Estimated by a model fitted to DFT

PtSn$_2$(111) on a GaAs(111)A substrate
functional: ML-r²SCAN+rVV10
remark: this method failed a lab check: work of separation
work of separation: 1.25 J m⁻²

Ca(111) on a NdOCl(001) substrate
functional: ML-r²SCAN+rVV10
remark: this method failed a lab check: work of separation
work of separation: 0.56 J m⁻²

Mg(0001) on a Nb(100) substrate
functional: ML-r²SCAN+rVV10
work of separation: 2.26 J m⁻²

PdCoO$_2$(0001) on a rhombohedral Al$_2$O$_3$(0001) substrate
functional: ML-r²SCAN+rVV10
remark: this method failed a lab check: work of separation
work of separation: 2.4 J m⁻²